ML-r2SCAN+rVV10 predicts that NiAl(110) on LiCl(001) (rock salt structure) (remark: this method failed a lab check) has an ideal work of separation (W_sep) of 0.25 J m⁻².